Estimates, from a fitted model

Columns: ML-estimated atomic volume [Å³]; ML-estimated highest phonon frequency [wavenumbers]
Zn₂CF₂O₃, 10.52 1600
NaZrTlS3, 23.8 340
Cs₂LiInF₆, 17.31 520
RbPrHgSe₃, 30.5 210
KSmAg3Bi3Se8, 26.6 180
Sr₅Si₂CO₁₁, 14.43 1300
K₂Sn₂O₅ (C2/c, #15), 15.78 740
HfSnI₄NF₇, 24.6 990
Cu₁.₇₅Ag₀.₀₅S (R3̄m, #166), 15.57 330
Cu₃MoO₆, 12.53 900
CsH5C6Se6Br2, 19.57 2900
Y₆V₁₃In₄, 19.34 290
TaCu₂HSe₅, 22.2 940
Ce₁₀Si₃Pd₇, 24.1 240
PH₄C₄SO₂, 11.96 3300
Cs₃InF₆, 22.2 460
NaReH5C5O4F, 11.32 3000
Mg2Tm2HgBRu2, 17.96 540
CsSc₀.₉₈Yb₀.₀₂Sn₂O₆, 14.46 780
V₂HgMo₂Se₁₂, 24.1 410
Nb₃.₆₈V₀.₃₂B₃C₂, 10.51 830
TbH9C6O9F6, 11.04 3100
V₂BaTe₂O₁₀, 14.89 940
K2Sc2P2HO10, 12.78 1700
Co₂Fe, 11.61 280
RbYCr4O8, 11.64 720
Ho₀.₆Dy₀.₄, 31.2 130
RbAlBr₄, 36.1 390
MnS₅H₆N₂O₆ (P2₁/c, #14), 13.10 2600
SmV3C3NClO13, 14.44 1900
Na₂Gd₂Al₂O₇, 12.70 760
K₃CaP₂HO₈, 13.76 1600